| crystal | space group | theory | remark | result |
|---|---|---|---|---|
| amorphous Al62Hf30Ta8 oxide | - | ML-r²SCAN with HSE06's shift | a learned potential made the glass; this method failed a lab check | n(633 nm) 1.87 |
| BiCuO$_3$ | #51 | ML-r²SCAN+U | - | elastic constant C$_{44}$ 28 GPa |